| Compound | Symmetry | System | Method | Ionization potential [eV] |
|---|---|---|---|---|
| Zn3Sc2N4 (zinc scandium nitride) | P-3m1, #164 | (10-13) facet | ML-DFT-PBEsol | 3.8 |
| InAl3Sb4 (indium aluminum antimonide) | P-43m, #215 | (100) facet | ML-r²SCAN+rVV10 | 5.1 |
| SrPtS3 (strontium platinum sulfide) | Pnma, #62 | (102) facet | ML-r²SCAN+rVV10 | 5.0 |
| Cs2Na2SnO4 (cesium sodium tin oxide) | P-1, #2 | (10-4) facet | ML-DFT (r2SCAN) | 3.4 |
| Ca2PbSe3 | Immm | (001) surface | ML-r²SCAN+rVV10 | 4.8 |
| BaCO3(001) surface | P21/m, #11 | - | ML-r²SCAN+rVV10 | 5.3 |
| Ag8Zn16B8O31Se(001) surface | Cm, #8 | - | ML-DFT (r2SCAN) | 5.3 |
| LiBi3SiSe7(11-20) surface | P63, #173 | - | ML-DFT (r2SCAN) | 5.3 |
| Sc3Ge6SbSe12 | P-1 | (101) surface | ML-r²SCAN+rVV10 | 5.1 |
| In18Mo2TeO36(0001) surface | P-3, #147 | - | ML-DFT (r2SCAN) | 7.2 |
| Sn3MoO6 | C2/c | (001) surface | ML-r²SCAN+rVV10 | 5.9 |
| CsNbTl3Re3Te4O24(110) surface | Imma, #74 | - | ML-DFT (r2SCAN) | 5.8 |
| La8Ti5Tc3O28 (lanthanum titanium technetium oxide) | R-3m, #166 | (01-18) facet | ML-r²SCAN+U | 4.8 |
| Ba2HgS3 (barium mercury sulfide) | Cc, #9 | (010) facet | ML-r²SCAN+rVV10 | 4.6 |
| EuGeTe2(100) surface | I41/amd, #141 | - | ML-r²SCAN+rVV10 | 3.7 |
| PtSnO4 (platinum tin oxide) | Pmn21, #31 | (010) facet | ML-DFT (r2SCAN) | 7.2 |